Estimates for ideal, clean interfaces

| Formula | Method | Remark | Work of separation [J/m²] |
|---|---|---|---|
| CrB-type TaB(111) on top of orthorhombic PdGe(011) | surrogate r2SCAN+rVV10 | - | 3 |
| cubic LaS(100) on top of trigonal Ti2O(01-11) | surrogate r2SCAN+rVV10 | - | 1.3 |
| Ce(001) on MgTiO3(10−14) (ilmenite structure) | surrogate r2SCAN+rVV10 | this method failed a lab check: a work of adhesion's change between two substrates | 1.7 |
| cubic Mo3Ga(111) on top of orthorhombic VB(111) | surrogate r2SCAN+rVV10 | - | 4.6 |
| hexagonal Mg(0001) on top of β-YSF(0001) | surrogate r2SCAN+rVV10 | this method failed a lab check: work of separation | 0.5 |
| FeB-structured HfSi(111)–Al(001) interface | surrogate r2SCAN+rVV10 | this method has passed no lab check, and failed one on pairs that react | 2.4 |
| P4/mmm FePt(001) on F-43m GaSb(100) | surrogate r2SCAN+rVV10 | this method failed a lab check: work of separation | 3 |
| tetragonal W5Si3(100) on top of monoclinic Nb2Se3(10-1) | surrogate r2SCAN+rVV10 | - | 1.3 |
| cubic BeS(110) on top of Ruddlesden-Popper Ba2ZrS4(001) | surrogate r2SCAN+rVV10 | - | 0.7 |
| tetragonal Nb4N5(100) on top of cubic InSb(100) | surrogate r2SCAN+rVV10 | this method failed a lab check: work of separation | 1.2 |
| C15 YPt2(110) on top of chalcopyrite AgInTe2(110) | surrogate r2SCAN+rVV10 | this method failed a lab check: work of separation | 2 |
| orthorhombic V3B4(110) on top of rhombohedral RbLaSe2(10-14) | surrogate r2SCAN+rVV10 | this method failed a lab check: work of separation | 1.1 |
| Cmcm YGe(010) on R-3m Sb(0001) | surrogate r2SCAN+rVV10 | - | 1.1 |
| cubic LaPt2(111) on top of orthorhombic BeSiN2(100) | surrogate r2SCAN+rVV10 | this method failed a lab check: work of separation | 3.1 |
| anti-ThCr2Si2-type La2BiO2(103) on top of cubic ZrRh3(110) | surrogate r2SCAN+rVV10 | - | 2.2 |
| tetragonal SnO2(101) on top of hexagonal Si3N4(10-10) | surrogate r2SCAN+rVV10 | - | 2 |
| L12 Ni3Si(100) on top of half-Heusler VFeSb(100) | surrogate r2SCAN+rVV10 | this method failed a lab check: work of separation | 4 |
| hexagonal AlB2(0001) on top of tetragonal NbP(101) | surrogate r2SCAN+rVV10 | - | 3 |
| L12 NbIr3(100) on top of tetragonal CuAlSe2(101) | surrogate r2SCAN+rVV10 | this method failed a lab check: work of separation | 2.4 |
| cubic V3Sb(100) on top of cubic ScPd3(111) | surrogate r2SCAN+rVV10 | - | 3.2 |
| Pm-3m PrCd(100) on I41/amd WB(001) | surrogate r2SCAN+rVV10 | - | 3.1 |
| rock-salt LaBi(100) on top of hexagonal CrSi2(10-10) | surrogate r2SCAN+rVV10 | this method failed a lab check: work of separation | 1.8 |
| Cmcm Hf3AlN(001) on Cmcm CaTi2O4(001) | surrogate r2SCAN+rVV10 | - | 2.4 |
| C15 YNi2(110) on top of bcc Na(110) | surrogate r2SCAN+rVV10 | - | 1.3 |